Approximate values from a learned model for materials that may not exist

We ran an ML model of the study of a defect (r2SCAN+rVV10, against HSE06's band edges) on interstitial H in RbSnBiBP [P21/c] (remark: further charges may be stable) and found that its defect formation energy at mid-gap under the most favorable growth conditions is 1.27 eV.